Learned estimates of DFT results for known or invented materials:

Q: What does ML-r²SCAN+rVV10 with HSE06 band edges give for a Se vacancy (V_Se) in ordered SiSe₁.₅Te₀.₅ (#8) (under the most favorable growth conditions for the defect) (remark: further charges may be stable)?
A: The ΔHf (EF = E_VBM + Eg/2) is 1.40 eV.

Task: estimate the ML model of the study of a defect (r²SCAN+rVV10, against HSE06's band edges, with one trapped carrier's self-interaction removed) result for a substitutional F impurity at the Se site (F_Se) in ordered Zn₀.₄Cd₀.₆Se (#119) (remark: further charges may be stable).
Answer: defect formation enthalpy at mid-gap EF under the growth conditions most favourable to the defect 0.80 eV